{"formula": "Ag3SnTa3O11", "sg": "P-6c2, no. 188", "case": "temperature: 300", "xc": "ML-r²SCAN", "isotope-pure κph at T = 300 K, averaged over directions (BTE, r2SCAN) [W/mK]": 1.42}
{"formula": "In7AlSb8", "sg": "F-43m", "case": "temperature: 300", "xc": "ML-r²SCAN", "isotope-pure κph at T = 300 K, averaged over directions (BTE, r2SCAN) [W/mK]": 11.9}
{"formula": "AgZnSi", "sg": "Cmmm, no. 65", "xc": "ML-r2SCAN+rVV10", "ΔHf [eV/atom]": 0.13}
{"formula": "Mo2SeS3", "sg": "P3m1, no. 156", "case": "substitutional Nb impurity at the Mo site (Nb_{Mo})", "xc": "ML-r2SCAN+rVV10 with HSE06 band edges", "remark": "further charges may be stable", "(+1/0) defect level above the top of the valence band [eV]": 0.01}
{"formula": "SrAg3", "sg": "Pnma, no. 62", "case": "(100) surface plane", "xc": "ML-r²SCAN", "surface formation energy [J m-2]": 0.74}
{"formula": "LaCuS2", "sg": "P2_1, no. 4", "xc": "ML-r2SCAN+rVV10", "estimated bandgap [eV]": 1.45}
{"formula": "ZnS1−xTex (x = 0.4375)/Al0.0625Ga0.9375As0.4375Sb0.5625 heterostructure (substrate: InP(110))", "xc": "ML-HSE06 + spin-orbit coupling", "remark": "this method failed a lab check", "valence band discontinuity ΔEv (positive if higher in ZnS0.5625Te0.4375) [eV]": -0.92}
{"formula": "Hf3As2", "sg": "Pnma", "case": "(013) surface", "xc": "ML-RPBE", "DFT-RPBE adsorption energy E_ads of O [eV]": -3.20}
{"formula": "AlAu3", "sg": "I4/mmm, no. 139", "case": "(213) surface plane", "xc": "ML-r²SCAN", "work function φ [eV]": 4.80}
{"formula": "cubic Ti3AlN (110) on a tetragonal Cu2CdGeSe4 (103) substrate", "xc": "ML-r2SCAN+rVV10", "remark": "this method failed a lab check", "work of separation [J m-2]": 3.54}
{"formula": "Rb2ZnGe", "sg": "Cmcm, no. 63", "xc": "ML-r²SCAN", "electron effective mass [m₀]": 0.60}
{"formula": "LiOF", "sg": "I4/m, no. 87", "xc": "ML-r2SCAN+U", "shear modulus [GPa]": 12.9}